Calculated results with some random noise added

[approximate HSE06] diamond cubic Si, Au_Si-O_i complex: binding energy (attraction positive) for Au_Si(-1) + O_i(0) → Au_Si–O_i(-1) = 0.95 eV
[approximate HSE06] monoclinic HfO2 (P21/c), one F atom in place of a host O atom immediately neighbouring a vacant Hf site (remark: the host may rearrange around F_O–v_Hf(+1); the host may rearrange around v_Hf(0)): association energy for F_O(+1) + v_Hf(0) → F_O–v_Hf(+1) = 0.05 eV
[approximate r2SCAN] LaAlO3 (R-3c), Br migration by the interstitial mechanism, rhombohedral, charge -1: activation energy for migration (in all three dimensions) = 1.6 eV
[approximate HSE06] corundum (Al2O3), Mg on Al's site next to interstitial Cu (remark: the host may rearrange around Mg_Al–Cu_i(-2); Mg_Al–Cu_i can rearrange into a lower defect): thermodynamic 0/-2 level above the valence band = 7.53 eV
[approximate r2SCAN] ZrO2 (P21/c), migration of interstitial Mo, monoclinic, charge +2, unpaired electrons: 2 (remark: In HSE06 the form with 0 unpaired electrons is 0.13 eV lower, and its own barrier is 3.35 eV): diffusion barrier (along [1 0 1]) = 2.71 eV
[approximate HSE06] w-AlN, Hf on Al's site next to Zr on Al's site: ε(+1/0) referenced to the valence band edge = 4.66 eV
[approximate HSE06] 2H-WS2, single Re atom replacing W with one O atom in place of a host S atom as its nearest neighbour (remark: the donor level of Re_W is probably too deep): binding energy (positive if they attract) (between neutral defects) = -0.27 eV
[approximate HSE06] zinc-blende InP, Cd replacing an In atom next to a Si atom occupying an In site: binding energy (positive if they attract) (between neutral defects) = 1.92 eV
[approximate HSE06] wurtzite GaN, As at a N site next to a Li_Ga substitution (remark: As_N–Li_Ga(+2) can rearrange into a lower defect; As_N–Li_Ga(+2) has rearranged away from the named sites; As_N–Li_Ga can rearrange into a lower defect): complex binding energy, As_N(+1) + Li_Ga(+1) → As_N–Li_Ga(+2) = 4.06 eV
[approximate HSE06] β-Ga2O3, C on O's site next to Si on Ga's site: binding energy (positive if they attract) (between neutral defects) = 1.37 eV
[approximate HSE06] alpha-quartz SiO2 (P3221), first-neighbour pair formed by Sn at a site normally held by Si and one Li atom in an interstitial position: complex binding energy, Sn_Si(0) + Li_i(+1) → Sn_Si–Li_i(+1) = -0.73 eV
[approximate HSE06] wurtzite ZnO, complex of substitutional Ga on the Zn sublattice and substitutional Si on the Zn sublattice: binding energy evaluated at mid-gap = -1.31 eV
[approximate HSE06] HfZrO4 (Pc), W at a Hf site next to an O vacancy, an ordered alloy: binding energy (positive if they attract) (W_Hf(-2) + v_O(0) → W_Hf–v_O(-2)) = 1.57 eV
[approximate HSE06] bulk hexagonal BN, Be occupying one B site next to N substituting for B: +1/0 level, VBM-referenced = 1.51 eV
[approximate r2SCAN] SiC (F-43m), +3 state of diffusing B interstitials, 3C: energy barrier for diffusion (excluding formation) (in all three dimensions) = 2.82 eV
[approximate r2SCAN] TiN (Fm-3m), Cu migration by the vacancy mechanism, rock-salt, on Ti's site, paired with a vacancy of Ti: diffusion barrier (in all three dimensions) = 3.14 eV